Properties predicted by machine learning for real and hypothetical materials (not simulated directly).

## Au2SnTe (P21/m, No. 11)
ML-r2SCAN+rVV10 results
G: 17.2 GPa

## AsFe3KPd3Si3 (Pm, No. 6)
ML-DFT-r2SCAN results
G: 31.4 GPa

## AgAl6Au2Ca6 (C2/m, No. 12)
ML-DFT-r2SCAN results
G: 29.9 GPa

## As4Cs4Cu4K3Rb (Cc, No. 9)
ML-r2SCAN+rVV10 results
G: 7.8 GPa

## CIrMgRu2 (P4/mmm, No. 123)
ML-DFT-r2SCAN results
G: 143 GPa

## CCoHo2 (Immm, No. 71)
ML-DFT-r2SCAN results
G: 43.3 GPa

## Cu2HfO2(SeO4) (C2/c)
ML-DFT-r2SCAN results
G: 29.6 GPa

## Ni9SbZn2 (P4/mmm, No. 123)
ML-DFT-r2SCAN results
G: 83 GPa

## Ga6Ge8Ni2SeSr3 (P-6, No. 174)
ML-DFT-r2SCAN results
G: 39.2 GPa

## CoPd3 (Pm-3m, No. 221)
ML-DFT-r2SCAN results
G: 64 GPa

## Ac3S2Si (Pmma, No. 51)
ML-DFT-r2SCAN results
G: 36.9 GPa

## Tl7C2O6 (R-3m)
ML-DFT-r2SCAN results
G: 8.7 GPa